# Output of a DFT surrogate for possibly hypothetical materials

* (Mo,Sn)O_x-inserted amorphous SiO₂/HfO₂ (inserted cations: 75% Mo, 25% Sn): ML-r2SCAN meta-GGA (remark: a learned potential made the glass; this method failed a lab check; the HfO2 is largely crystalline) V_t shift -0.230 V
* Sn(100)/CaF₂(110) interface: ML-r2SCAN+rVV10 (remark: this method failed a lab check) ideal work of separation (W_sep) 0.33 J m-2
* Pb/F-terminated diamond(111) interface: ML-r2SCAN with HSE06 band edges (remark: this method failed a lab check) E_c − E_F at the interface 0.74 eV
* Ba₃Sb₂P₄(001) slab [P1̄, #2], from the bulk band edges: ML-HSE06 hybrid DFT ionisation energy 3.75 eV